Machine-learning estimates, not calculations

compound	method	remark	work of interfacial separation [J m⁻²]
Cr2AlC(10-10)/CaCd2P2(0001)	ML-r2SCAN+rVV10	this method failed a lab check: work of separation	1
Pm-3m LiTl(100) on Pm-3m NbO(100)	ML-r2SCAN+rVV10	-	1.84
TmOI(001)/AlInN2(110) [wurtzite (10-10)]	ML-r2SCAN+rVV10	-	0.41
Na(100)/ZnAl2Te4(100)	ML-r2SCAN+rVV10	this method failed a lab check: work of separation	0.9
Fm-3m ZrB12(100) on P4/mmm TlAlF4(001)	ML-r2SCAN+rVV10	this method failed a lab check: work of separation	0.53
TaC(100)/BiOBr(001)	ML-r2SCAN+rVV10	this method failed a lab check: work of separation	0.57
Pmmn Ag3Sn(021) on Cmcm Hf3AlN(010)	ML-r2SCAN+rVV10	-	3.21
Ti3O(10-10)/NiSb(10-10)	ML-r2SCAN+rVV10	-	2.8